Estimates, from a fitted model

For each compound: ML-estimated resistivity [μΩ cm]; ML-estimated Debye temperature [kelvins]; ML-estimated volume per atom [Å³]
Rh0.37Pb2.63 is 63 103 28
Ca5MnIn3 is 91 239 29
TbRh2Zn2C (I4/mmm, No. 139) is 46.0 305 14.9
GaB is 16.5 523 11.8
Ru0.1Rh0.9 is 8.3 462 13.8
SrGa4Ir is 49.0 290 19.1
Mn6In5 (C2/c, No. 15) is 99 284 17.8
Zr0.1V0.9C0.88 is 91 838 9.9
YPd2In is 29.6 238 19.0
AlCo3 is 19.4 418 11.7
TmCrAs3 is 161 281 18.6
Ca3N is 13.7 274 29
ErRh3C is 66 342 13.9
Sc3SnO2 is 57 441 15.7
NdCu2Sn is 38.8 261 19.3
La2Cu9As7Cd3 is 93 254 17.8